Machine-learning estimates for materials that may not exist (not calculations):

ML-DFT-r2SCAN run on Rb2GeS3 in P21/c finished: isotropic average of the lattice thermal conductivity tensor at 300 K without isotopic disorder (phonon Boltzmann equation, r2SCAN meta-GGA) = 0.45 W m⁻¹ K⁻¹
ML-DFT-r2SCAN run on ScAlN2 in P63mc finished: isotropic average of the lattice thermal conductivity tensor at 300 K without isotopic disorder (phonon Boltzmann equation, r2SCAN meta-GGA) = 63 W m⁻¹ K⁻¹
ML-r²SCAN+rVV10 run on In2GaAlGeTe4 in P1, temperature: 300 finished: isotropic average of the lattice thermal conductivity tensor at 300 K without isotopic disorder (phonon Boltzmann equation, r2SCAN meta-GGA) = 4.4 W m⁻¹ K⁻¹
ML-DFT-r2SCAN run on Ga2Po2O7 in P21/c finished: isotropic average of the lattice thermal conductivity tensor at 300 K without isotopic disorder (phonon Boltzmann equation, r2SCAN meta-GGA) = 2.07 W m⁻¹ K⁻¹
ML-r²SCAN+rVV10 run on Mg2Zr3Sn3Hg2Se16 in Pm, temperature: 300 finished: isotropic average of the lattice thermal conductivity tensor at 300 K without isotopic disorder (phonon Boltzmann equation, r2SCAN meta-GGA) = 1.06 W m⁻¹ K⁻¹
ML-DFT-r2SCAN run on BeZnHg2S4 in R3m, temperature: 300 finished: isotropic average of the lattice thermal conductivity tensor at 300 K without isotopic disorder (phonon Boltzmann equation, r2SCAN meta-GGA) = 1.57 W m⁻¹ K⁻¹
ML-DFT-r2SCAN run on MgGa2SnAs4 in I-42m, temperature: 300 finished: isotropic average of the lattice thermal conductivity tensor at 300 K without isotopic disorder (phonon Boltzmann equation, r2SCAN meta-GGA) = 17.2 W m⁻¹ K⁻¹
ML-r²SCAN+rVV10 run on dicalcium stannate (Ca2SnO4) in Pccn finished: isotropic average of the lattice thermal conductivity tensor at 300 K without isotopic disorder (phonon Boltzmann equation, r2SCAN meta-GGA) = 10.3 W m⁻¹ K⁻¹
ML-r²SCAN+U run on Lu4Ti2Ga2Cu9O18 in P21, at a temperature of 300 K finished: monoisotopic lattice thermal conductivity = 3.6 W m⁻¹ K⁻¹
ML-DFT-r2SCAN run on Mg2ZnN2 in Ibam finished: isotropic average of the lattice thermal conductivity tensor at 300 K without isotopic disorder (phonon Boltzmann equation, r2SCAN meta-GGA) = 8.8 W m⁻¹ K⁻¹
ML-r²SCAN+rVV10 run on AgCuHgSiS4 in I-4, temperature: 300 finished: isotropic average of the lattice thermal conductivity tensor at 300 K without isotopic disorder (phonon Boltzmann equation, r2SCAN meta-GGA) = 0.68 W m⁻¹ K⁻¹
ML-r²SCAN+rVV10 run on K6PbSe4 in P63mc finished: isotropic average of the lattice thermal conductivity tensor at 300 K without isotopic disorder (phonon Boltzmann equation, r2SCAN meta-GGA) = 0.57 W m⁻¹ K⁻¹
ML-DFT-r2SCAN run on CdP in Pbca finished: isotropic average of the lattice thermal conductivity tensor at 300 K without isotopic disorder (phonon Boltzmann equation, r2SCAN meta-GGA) = 2.72 W m⁻¹ K⁻¹
ML-DFT-r2SCAN run on Be5TiN4 in R3m finished: isotropic average of the lattice thermal conductivity tensor at 300 K without isotopic disorder (phonon Boltzmann equation, r2SCAN meta-GGA) = 31.9 W m⁻¹ K⁻¹
ML-DFT-r2SCAN run on Lu4TeSe3S12Cl4 in Pmc21 finished: isotropic average of the lattice thermal conductivity tensor at 300 K without isotopic disorder (phonon Boltzmann equation, r2SCAN meta-GGA) = 0.64 W m⁻¹ K⁻¹
ML-DFT-r2SCAN run on CdB2Te4 in Pm-3n finished: isotropic average of the lattice thermal conductivity tensor at 300 K without isotopic disorder (phonon Boltzmann equation, r2SCAN meta-GGA) = 2.06 W m⁻¹ K⁻¹
ML-r²SCAN+rVV10 run on K2SiAs2 in Ibam, at 300 K finished: monoisotopic lattice thermal conductivity = 1.91 W m⁻¹ K⁻¹
ML-DFT-r2SCAN run on Cs3RbHf2O6 in Ama2, at 300 K finished: monoisotopic lattice thermal conductivity = 0.87 W m⁻¹ K⁻¹
ML-r²SCAN+U run on CaGe(SO4)2 in I-4m2, at a temperature of 300 K finished: monoisotopic lattice thermal conductivity = 1.94 W m⁻¹ K⁻¹
ML-DFT-r2SCAN run on Rb2CO3 in Pnma finished: isotropic average of the lattice thermal conductivity tensor at 300 K without isotopic disorder (phonon Boltzmann equation, r2SCAN meta-GGA) = 0.79 W m⁻¹ K⁻¹
ML-DFT-r2SCAN run on TiGe2Se4 in P4/nnc finished: isotropic average of the lattice thermal conductivity tensor at 300 K without isotopic disorder (phonon Boltzmann equation, r2SCAN meta-GGA) = 2.14 W m⁻¹ K⁻¹
ML-DFT-r2SCAN run on BeZn2C3O9 in P63mc, at a temperature of 300 K finished: monoisotopic lattice thermal conductivity = 3.9 W m⁻¹ K⁻¹
ML-DFT-r2SCAN run on erbium orthotantalate (ErTaO4) in P-1 finished: isotropic average of the lattice thermal conductivity tensor at 300 K without isotopic disorder (phonon Boltzmann equation, r2SCAN meta-GGA) = 5.1 W m⁻¹ K⁻¹
ML-DFT-r2SCAN run on Ca2Ga4GeSeS8 in P4/nmm, temperature: 300 finished: isotropic average of the lattice thermal conductivity tensor at 300 K without isotopic disorder (phonon Boltzmann equation, r2SCAN meta-GGA) = 1.66 W m⁻¹ K⁻¹